1. Mo3Co3Si8 in P31m: ML-DFT-r2SCAN plasma frequency ω<sub>p</sub> 2.4 eV
2. Nb<sub>4</sub>Ir<sub>5</sub>Sb<sub>5</sub> in I-4, no. 82: ML-DFT-r2SCAN bulk elastic modulus 169 GPa